A fitted model's guesses for materials that may not exist

Crystal; Space group; Functional; g(E_F) [per eV per atom]
Sr2Pt4BiV3; P-4m2; ML-r²SCAN; 0.649
LaZn2Al3; P6/mmm; ML-r²SCAN; 0.385
OsCo₂C₉; No. 123; ML-r²SCAN; 0.186
Ba2LaAg6; P6/mmm; ML-r²SCAN; 0.634
Sc₂MgHfP₄; No. 174; ML-r²SCAN; 0.112
U2Co2Sn; P4/mbm; ML-r²SCAN; 1.01
Zn₈Pt₄C; No. 174; ML-r²SCAN; 0.260
Y7Ga16Bi; P6/mmm; ML-r²SCAN; 0.331
BaAg3Au2; F-43m; ML-r²SCAN; 0.352
Ta₂Co₃Au₂; No. 166; ML-r²SCAN; 0.465
PdGaGe; No. 216; ML-r²SCAN; 0.324
Ni4InP; P4/mcc; ML-r²SCAN; 0.262
MoNb₅Sb₂; No. 115; ML-r²SCAN; 0.392
FeRu5Pd2; I4/mmm; ML-r²SCAN; 0.94
Mn2CoNiSb4; Pmma; ML-r²SCAN; 0.471
Y₂Co₉SnGe₆; No. 82; ML-r²SCAN; 0.411
TaSi4MoPPt2; Immm; ML-r²SCAN; 0.201
HfNiSb; No. 187; ML-r²SCAN; 0.670
La2Al5C3; P4/mbm; ML-r²SCAN; 0.250
ZrSc₁₂Te₇S₃; No. 12; ML-r²SCAN+rVV10; 0.495
NiPt₅Ga₆; No. 71; ML-r²SCAN; 0.337
HfCa; No. 221; ML-r²SCAN; 0.91
Ba₃Cu₂Sn₄; No. 12; ML-r²SCAN; 0.581
Ni2Pt9Pd; P4/mmm; ML-r²SCAN; 1.25